Estimated by a model fitted to DFT

Al2O3 (C2/m), Sc migration by the interstitial mechanism, θ-phase, charge +1 by ML-predicted r2SCAN -> activation energy for migration 0.98 eV
SiC (P63mc), Mg interstitial [0], 4H by ML-predicted r2SCAN -> migration enthalpy 2.2 eV